# Surrogate-model predictions for materials that may not exist

With ML-GGA-PBEsol, we obtain for Ca2Ni3CuGe4 in P-4m2 a formation energy from the elements of -0.53 eV per atom. Calculations on Gd₃BiO₃(100) (C2/m) grown on GaAs(111)A (F4̄3m), coincidence cell 3 with ML-r2SCAN+rVV10 (remark: this method failed a lab check) yield a work of separation of 1.18 J/m2. Calculations on Mg(HF)₂(AsF₆)₂ in Pbam, #55 with ML-r2SCAN+rVV10 (remark: without LO-TO splitting) yield a highest Γ-point phonon frequency of 3215 cm-1. Calculations on Mg2AuInSe4 in I-42m with ML-r2SCAN+rVV10 yield an electron band mass of 0.129 m_0. With an ML model of a dielectric-dependent hybrid + spin-orbit coupling, we obtain for SrSnO3/LaAl0.25Sc0.75O3 on CaZr0.75Ti0.25O3(001) (remark: this method failed a lab check) a valence-band offset (SrSnO₃ minus LaAl₀.₂₅Sc₀.₇₅O₃) of -0.81 eV. Calculations on Os(0001) on AlF3(01−12) (rhombohedral trifluoride structure) with ML-r2SCAN+rVV10 with HSE06 band edges yield a Schottky barrier height for electrons of 2.42 eV. Calculations on BaIr₃AuTh in P6/mmm, #191 with ML-r²SCAN yield an estimated band gap E_g of 0.00 eV. Calculations on Pu2MnCoSnP3O15 in P1 with ML-HSE yield an estimated band gap E_g of 2.33 eV. With ML-r2SCAN+rVV10, we obtain for ML MoS₂/ZrC(100) an ideal work of separation (unrelaxed) of 0.58 J/m2. Calculations on glassy Ge₃₃Sb₇Se₆₀ with ML-r2SCAN+rVV10 (remark: a learned potential made the glass) yield an energy of formation of -0.18 eV per atom. With an ML model of the study of adsorption in HSE06+D4 (starting from r2SCAN's structures), we obtain for the (112̄0) surface plane of Tm₄Y₃P₃S₆ in P31m, #157 an OH adsorption energy (HSE06+D4) of -1.08 eV. Calculations on AlSb(001) contacted by PtSn₄ with ML-r²SCAN yield a specific interfacial energy of 0.45 J/m2. Calculations on the (211) surface plane of W₅Al₃ in I4/mcm, #140 with ML-r²SCAN yield a surface formation energy of 2.64 J/m2. Calculations on interstitial O in BaSn(PO4)2 in C2/c with ML-r2SCAN with HSE06 band edges (remark: further charges may be stable) yield an E(0/-) - E_VBM of 3.31 eV. With ML-HSE, we obtain for O vacancy in Rb2Li14Pb3O14 in Immm (remark: further charges may be stable) an E(+/0) - E_VBM of 1.91 eV. With ML-r²SCAN, we obtain for a Pt₃Sb/a-ZrO₂ stack (remark: a learned potential made the glass; this method failed a lab check) a Φ_m,eff of 4.85 eV.